Machine-learning estimates, not calculations

With ML-r2SCAN+rVV10, we obtain for Cu₃Au (111) on top of B-terminated rhombohedral MoB2-type molybdenum diboride (0001) (remark: this method has passed no lab check, and failed one on pairs that react) an ideal work of separation of 2.92 J m⁻².
With ML-r2SCAN+rVV10, we obtain for R-3m CdCl2(0001) on I-42d CdSiAs2(110) an ideal work of separation of 0.18 J m⁻².
With ML-r2SCAN+rVV10, we obtain for rhombohedral Ti₈C₅ (011̄5) grown on orthorhombic Ag₃Sn (100) an ideal work of separation of 2.69 J m⁻².
With ML-r2SCAN+rVV10, we obtain for hexagonal chromium antimonide (0001) grown on silicon carbide (110) [F4̄3m] (remark: this method failed a lab check: work of separation) an ideal work of separation of 2.48 J m⁻².
Calculations on hexagonal manganese bismuth (101̄0) grown on hexagonal thallium indium disulfide (0001) with ML-r2SCAN+rVV10 (remark: this method failed a lab check: work of separation) yield an ideal work of separation of 0.47 J m⁻².
With ML-r2SCAN+rVV10, we obtain for Pm-3n Mo3Ga(100) on P-3m1 PtSe2(0001) an ideal work of separation of 2.02 J m⁻².
With ML-r2SCAN+rVV10, we obtain for bismuth (0001) on top of rock salt-type strontium oxide (001) (remark: this method failed a lab check: a work of adhesion's change between two substrates) an ideal work of separation of 0.39 J m⁻².
With ML-r2SCAN+rVV10, we obtain for cubic hafnium carbide (100) grown on tetragonal CuAu (110) an ideal work of separation of 2.23 J m⁻².